A fitted model's guesses for possibly hypothetical materials (not first-principles results).

* tetragonal Li2PbSiS4 [I-4], (100) facet: ML-r2SCAN+rVV10 specific surface energy 0.49 J/m^2
* ZnS0.3125Se0.1875Te0.5–In0.0625Al0.9375As0.1875P0.8125 heterointerface, coherently strained to (001)-oriented Ge: ML-HSE06 + spin-orbit coupling (remark: this method failed a lab check) CBO (In0.0625Al0.9375As0.1875P0.8125 − ZnS0.3125Se0.1875Te0.5) -0.50 eV
* InxGa1−xSb (x = 0.125)–AlxGa1−xSb (x = 0.0625) heterointerface, coherently strained to (001)-oriented Hg0.5625Zn0.4375Se: ML-HSE06 + spin-orbit coupling (remark: this method failed a lab check) VBO (In0.125Ga0.875Sb − Al0.0625Ga0.9375Sb) 0.08 eV
* trigonal Mg5Cd10Te3S12 [P3m1]: ML-r2SCAN+rVV10 (remark: without LO-TO splitting) maximum zone-center phonon frequency (no LO-TO splitting) 383 cm⁻¹
* hexagonal La [P63/mmc], dilute Pt impurity: ML-r2SCAN heat of solution ΔH_sol from the pure element -1.62 eV
* Ta (110)–sinoite-structured Si2N2O (110) interface: ML-r2SCAN+rVV10 with HSE06 band edges n-type Schottky barrier height 3.62 eV
* Fr3KLi2Zn4SiF18 [C2/m]: ML-r2SCAN estimated energy band gap 5.38 eV
* monoclinic Au2Zn2Mn3I12 [C2/m]: ML-r2SCAN+rVV10 formation energy from the elements -0.55 eV per atom
* trigonal BaLaPt [P-3m1]: ML-r2SCAN electron-phonon resistivity at 300 K 50 μΩ cm
* I-4 ZnGa2S4 (100) contacted by Fm-3m Pb (110): ML-r2SCAN+rVV10 with HSE06 band edges (remark: this method failed a lab check) n-type Schottky barrier height 1.37 eV
* Mg2AlAgHgS5 [Pnma], (010) surface: ML-r2SCAN E_vac − E_VBM 6.07 eV
* 1L WSi2N4 on a Sb (01-12) electrode: ML-r2SCAN+rVV10 W_ad (unrelaxed) 0.32 J/m^2
* tetragonal SrIr2As2 [I4/mmm]: ML-r2SCAN shear modulus 35.5 GPa
* triclinic K3BaPa2Se6 [P-1]: ML-HSE06 estimated energy band gap 1.57 eV
* Ba2Hf3O9 [P21], (10-1) surface, from the bulk band edges: ML-r2SCAN E_vac − E_VBM 4.88 eV
* InxGa1−xP (x = 0.75)–Zn0.4375Mg0.5625S0.6875Te0.3125 heterointerface, coherently strained to (110)-oriented GaAs: ML-HSE06 + spin-orbit coupling (remark: this method failed a lab check) VBO (In0.75Ga0.25P − Zn0.4375Mg0.5625S0.6875Te0.3125) 0.45 eV